Surrogate-model predictions

ML-HSE06 predicts that a tantalum dopant on an yttrium site complexed with a vacant yttrium site in cubic Y2O3 has a binding energy (positive if they attract) (Ta_Y(0) + v_Y(-3) → Ta_Y–v_Y(-3)) of 0.46 eV.
ML-estimated HSE06 predicts that a carbon dopant on a scandium site complexed with a rhenium dopant on a scandium site in cubic Sc2O3 has a binding energy (positive if they attract) (C_Sc(+1) + Re_Sc(+2) → C_Sc–Re_Sc(+3)) of 0.64 eV.
surrogate HSE06 gives a gallium dopant on an oxygen site complexed with a gallium dopant on a zinc site in ZnO a binding energy (positive if they attract) (Ga_O(-1) + Ga_Zn(+1) → Ga_O–Ga_Zn(0)) of 1.03 eV.
ML-estimated HSE06 predicts that a tin dopant on a silicon site complexed with a zinc dopant on a carbon site in 4H-SiC has a binding energy (positive if they attract) (Sn_Si(0) + Zn_C(+1) → Sn_Si–Zn_C(+1)) of 0.29 eV.
ML-HSE06 predicts that a beryllium dopant on a silicon site complexed with a molybdenum dopant on a silicon site in sinoite (Si2N2O) has a binding energy (positive if they attract) (Fermi level at the valence band's top) of 0.67 eV.
ML-predicted HSE06 predicts that a fluorine dopant on an arsenic site complexed with a phosphorus dopant on a boron site in cubic BAs [F-43m, no. 216] has a binding energy (positive if they attract) (F_As(0) + P_B(+2) → F_As–P_B(+2)) of 1.57 eV.
ML-predicted HSE06 predicts that a lithium dopant on a gallium site complexed with a vacant gallium site in GaN has a binding energy (positive if they attract) (Fermi level at the valence band's top) of 1.8 eV.
ML-predicted HSE06 predicts that C on Al's site next to Si on Al's site in theta-Al2O3 [C2/m] has a binding energy (positive if they attract) (Fermi level at the conduction band's bottom) of 1.58 eV.
ML-HSE06 predicts that Ba on Zr's site next to Ge on Zr's site in monoclinic ZrO2 [P21/c] has a binding energy (positive if they attract) (Fermi level at the host's own trapped hole's level) of 0.84 eV.
ML-HSE06 gives a sulfur dopant on an oxygen site complexed with a beryllium interstitial in monoclinic HfO2 [P21/c, no. 14] a binding energy (positive if they attract) (S_O(0) + Be_i(-2) → S_O–Be_i(-2)) of 0.67 eV.
ML-predicted HSE06 gives a sodium dopant on a molybdenum site complexed with a hydrogen interstitial in 2H-MoS2 a binding energy (positive if they attract) (Na_Mo(-3) + H_i(+1) → Na_Mo–H_i(-2)) of 1.89 eV.
estimated HSE06 predicts that a carbon dopant on an oxygen site complexed with a sodium dopant on a silicon site in low quartz (SiO2) has a binding energy (positive if they attract) (Fermi level at the conduction band's bottom) of -3.52 eV.
surrogate HSE06 predicts that Ba on B's site next to interstitial Li in BN [F-43m] has a binding energy (positive if they attract) (Ba_B(-1) + Li_i(+1) → Ba_B–Li_i(0)) of 1.79 eV.
estimated HSE06 gives a tin dopant on a silicon site complexed with a titanium dopant on a silicon site in β-Si3N4 [P63/m, no. 176] a binding energy (positive if they attract) (Sn_Si(0) + Ti_Si(-1) → Sn_Si–Ti_Si(-1)) of 0.01 eV.
ML-estimated HSE06 gives a niobium dopant on a gallium site complexed with a tin dopant on a gallium site in GaAs a binding energy (positive if they attract) (between neutral defects) of 0.09 eV.
surrogate HSE06 predicts that a boron dopant on a magnesium site complexed with a sodium interstitial in MgO has a binding energy (positive if they attract) (B_Mg(-2) + Na_i(+1) + e⁻ → B_Mg–Na_i(-2)) of 1.92 eV.
ML-predicted HSE06 predicts that an yttrium dopant on a silicon site complexed with an oxygen interstitial in zinc-blende Si0.5Ge0.5 (alloy with ordered site occupancy) has a binding energy (positive if they attract) (Y_Si(0) + O_i(0) → Y_Si–O_i(0)) of 0.52 eV.
surrogate HSE06 predicts that iron at a substitutional site complexed with a chlorine interstitial in cubic diamond (C) has a binding energy (positive if they attract) (between neutral defects) of 2.77 eV.
ML-HSE06 gives a molybdenum dopant on a tin site complexed with a nitrogen dopant on an oxygen site in rutile SnO2 a binding energy (positive if they attract) (Mo_Sn(+2) + N_O(0) → Mo_Sn–N_O(+2)) of 0.22 eV.
surrogate HSE06 predicts that Cl on Te's site next to N on Te's site in zinc-blende CdTe [F-43m] has a binding energy (positive if they attract) (between neutral defects) of 1.85 eV.
ML-HSE06 predicts that an arsenic dopant on a nitrogen site complexed with a vacant nitrogen site in AlN has a binding energy (positive if they attract) (As_N(0) + v_N(-1) → As_N–v_N(-1)) of 1.26 eV.
surrogate HSE06 gives a lanthanum dopant on a silicon site complexed with an yttrium dopant on a silicon site in HfSiO4 [I41/amd, no. 141] a binding energy (positive if they attract) (La_Si(+1) + Y_Si(+1) → La_Si–Y_Si(+2)) of 0.67 eV.
ML-predicted HSE06 predicts that Mo on Ti's site next to interstitial O in rutile TiO2 [P42/mnm] has a binding energy (positive if they attract) (Mo_Ti(0) + O_i(-2) → Mo_Ti–O_i(-2)) of 0.14 eV.
ML-estimated HSE06 gives a lithium interstitial complexed with a nickel interstitial in beta-Ga2O3 a binding energy (positive if they attract) (Fermi level at the conduction band's bottom) of 0.19 eV.
surrogate HSE06 gives a hafnium dopant on a zinc site complexed with a phosphorus dopant on a selenium site in ZnSe a binding energy (positive if they attract) (Fermi level at mid-gap) of 1.17 eV.
surrogate HSE06 gives Al on Hf's site next to Be on Zr's site in HfZrO4 [Pc] (an ordered alloy) a binding energy (positive if they attract) (Al_Hf(-1) + Be_Zr(0) → Al_Hf–Be_Zr(-1)) of 1.02 eV.
ML-HSE06 gives a beryllium interstitial complexed with a carbon interstitial in Si a binding energy (positive if they attract) (Be_i(+1) + C_i(0) → Be_i–C_i(+1)) of 2.2 eV.
estimated HSE06 gives Al on La's site next to Be on La's site in hexagonal La2O3 [P-3m1] a binding energy (positive if they attract) (between neutral defects) of 0.29 eV.
ML-HSE06 predicts that a gallium dopant on a tin site complexed with a rhenium dopant on a tin site in tetragonal SnO has a binding energy (positive if they attract) (between neutral defects) of 0.77 eV.
surrogate HSE06 gives a beryllium dopant on an indium site complexed with a sodium interstitial in c-In2O3 a binding energy (positive if they attract) (between neutral defects) of 2.42 eV.
ML-estimated HSE06 predicts that C on P's site next to F on P's site in zinc-blende InP [F-43m] has a binding energy (positive if they attract) (C_P(-1) + F_P(0) → C_P–F_P(-1)) of 0.24 eV.
surrogate HSE06 gives Ag on Ga's site next to Al on Ga's site in InGaZnO4 [P2/m] (an ordered alloy) a binding energy (positive if they attract) (Ag_Ga(-2) + Al_Ga(0) → Ag_Ga–Al_Ga(-2)) of 0.09 eV.